README: all listed values are machine-learned estimates of what the stated method would give and should not be cited as calculations or measurements. Some random noise has been added.

The entry for the Rh(111)/α-cristobalite-type SiO2(111) interface with C at a coverage of 0.41 ML (remark: not checked against measurements) records the ML-estimated r2SCAN work of separation (relaxed, with the impurity staying on whichever surface gives the lower energy) as about 0.4 J/m².
For the best-site segregation energy (interface minus semiconductor interior) of an interface between LaC2 and Si(001) containing the Mn interstitial (remark: an idealized interface), ML-estimated r2SCAN yields -1.7 eV.
We consider Bi(0001) bonded to Sc-ended ScB2(0001) (aluminium diboride structure) with 4.5 atoms of F per square nanometre in between (remark: not checked against measurements), for which the ML-estimated r2SCAN relaxed work of separation (impurity left on the energetically preferred surface) is 0.4 J/m².
The ML-estimated HSE06 result for the pairing energy (isolated neutral defects minus neutral pair, positive if bound) of substitutional Ag on the Ge site and Zn substituting for Si in adjacent positions in the SiGe, ordered as zinc blende (the real alloy is random) lattice is about 0.73 eV.
Modelling the nearest-neighbour pair of substitutional Ge on the Zr site and the Te-on-O substitution in ZrSiO4 (I41/amd) (remark: all defects neutral) with ML-estimated HSE06, one finds that the pairwise binding energy is about 3.1 eV.
Method: ML-estimated HSE06; property: neutral-state binding energy; structure: a pair of adjacent defects in La2O3 (P-3m1) comprising a single Cd atom replacing La and Sb on the O sublattice; value: 1.9 eV.
Estimated relaxed separation work (lower of the values for leaving the impurity on the film or on the substrate) for the Ga(010)/TiO2(110) (rutile structure) boundary decorated with 2.6 atoms of F per square nanometre (remark: not checked against measurements) (ML-estimated r2SCAN): 1.0 J/m².
When a single C atom replacing O paired with the Cl interstitial at nearest-neighbour distance in zircon, ZrSiO4 is treated with ML-estimated HSE06, the pair binding energy (energy of the isolated neutral defects minus that of the neutral pair) is about 3.6 eV.
For a system consisting of Mg on a host lattice site at an interface site in the Bi/Ge(001) stack (remark: an idealized interface), the ML-estimated r2SCAN segregation energy (dopant energy at the best interface site minus that inside the semiconductor) is about -1.2 eV.
Density functional theory with ML-estimated r2SCAN+rVV10 puts the relaxed film-substrate work of separation for the NiAl(110)/MnP-type NiSi(111) boundary decorated with C impurities at 6.2e14 cm⁻² (remark: this method has passed no lab check, and failed one on pairs that react) at 2.9 J/m2.
This section concerns a defect pair in θ-Al2O3 with vanadium on the Al sublattice next to a single Ru interstitial, whose defect binding energy (pair and separate parts all uncharged, positive means bound) in ML-estimated HSE06 is 2.3 eV.
Using ML-estimated r2SCAN, we find that the interface segregation energy for the Ca5Si3/Ge(111) heterointerface hosting an extra S atom between lattice sites (remark: an idealized interface) is -3.96 eV.
Estimated bulk-to-interface segregation energy for the Cu_i defect at the interface of Sc2Pt on Si(111) (remark: an idealized interface) (ML-estimated r2SCAN): -1.14 eV.
Within the ML-estimated HSE06 approximation, the neutral-pair binding energy (positive when the pair is more stable than its separate neutral parts) for the N interstitial and Co at a site normally held by Si in adjacent positions in the SiC (P63mc) lattice takes the value 1.86 eV.
At the ML-estimated HSE06 level, the pair binding strength (energy by which the neutral pair lies below its separate neutral constituents) for the nearest-neighbour pair of an extra Li atom between lattice sites and the Pt_i defect in zircon, ZrSiO4 is 1.6 eV.
The ML-estimated HSE06 binding energy (energy released when two neutral defects form a neutral pair) for a defect pair in Ge (Fd-3m) with one Se atom in place of a host Ge atom next to N at an interstitial site is 1.6 eV.
